Formula & Symmetry & Case & Theory & Remark & Result \\
\hline
In0.5625Al0.4375As0.9375Sb0.0625/In0.1875Al0.1875Ga0.625As on GaP(001) & - & - & ML-HSE06 with spin–orbit coupling & this method failed a lab check & conduction band offset E$_{c}$(In$_{0.1875}$Al$_{0.1875}$Ga$_{0.625}$As) − E$_{c}$(In$_{0.5625}$Al$_{0.4375}$As$_{0.9375}$Sb$_{0.0625}$) 0.29 eV \\
tetragonal PbTiO$_{3}$(210)/tetragonal Ta$_{2}$Si(101) junction & - & - & ML-r²SCAN+rVV10 & this method failed a lab check & work of separation (WoS) 2.64 J m⁻² \\
Pt$_{2}$Na$_{4}$Ba$_{3}$K$_{6}$O$_{4}$ & I4/mmm & (111) slab & ML-DFT (r2SCAN) & - & E$_{vac}$ − E$_{F}$ 2.01 eV \\
Cr2C3 & P-1 & - & ML-DFT (r2SCAN) & - & Drude plasma energy ħΩ_p 1.92 eV \\
face-centered cubic Al(100)/NaCl-type KH(110) junction & - & - & ML-r²SCAN+rVV10 & this method failed a lab check & work of separation (WoS) 0.73 J m⁻² \\
crystalline WAlN2 on amorphous HfSiO4 & - & - & ML-DFT (r2SCAN) & a learned potential made the glass; this method failed a lab check & effective work function (EWF) 4.30 eV \\
ReThSi$_{4}$ & Cmmm & - & ML-DFT (r2SCAN) & - & incompressibility 151 GPa \\
a-Ge–As–Se (28 at.% Ge, 42 at.% As and 30 at.% Se) & - & - & ML-DFT (r2SCAN) & a learned potential made the glass & static relative permittivity ε$_{r}$ 15.0 \\
amorphous Si11In10Te38S41 & - & - & ML-r²SCAN with HSE06's shift & a learned potential made the glass; this method failed a lab check & predicted Tauc optical gap 0.80 eV \\
HfCa$_{2}$O$_{4}$ & Pbam & interstitial hafnium (Hf$_\text{i}$) & ML-hybrid DFT (HSE06) & further charges may be stable & (+/0) charge transition level above the VBM 5.15 eV \\
6H-SiC(000$\bar{1}$)/ScP interface & - & - & ML-r²SCAN with HSE06 band edges & this method failed a lab check & Schottky barrier height for electrons 1.83 eV \\
TaTi$_{4}$N$_{5}$ & Immm & (001) slab & ML-DFT (r2SCAN) & - & γ$_{surf}$ 1.47 J m⁻² \\